monoclinic Ni₈In₂Sb in No. 12, (111̄) facet; ML-r2SCAN+rVV10; workfunction 4.48 eV
Fe(110) on rutile-type OsO₂(110); ML-r2SCAN+rVV10 (remark: this method failed a lab check); interfacial work of separation 3.38 J m⁻²
tetragonal CuInSe₂(110)/monoclinic LaNbO₄(221̄) heterointerface; ML-r2SCAN+rVV10 with HSE06 band edges; ΔE_v (film relative to the substrate) 2.94 eV
monoclinic KRb₃W₄O₁₄ in No. 14; ML-DFT (r2SCAN); high-frequency dielectric constant ε_∞ 3.27